Calculated results with some random noise added

With approximate HSE06, we obtain for one Si atom in place of a host In atom in the first coordination shell of the Zn-on-In substitution in bixbyite In2O3 (Ia-3) a ε(+1/0) measured down from the conduction band edge of 1.65 eV.
With approximate HSE06, we obtain for a single K interstitial with Mg on the Si sublattice as its nearest neighbour in α-quartz SiO2 a distance of the 0/-1 level below the conduction band of 5.6 eV.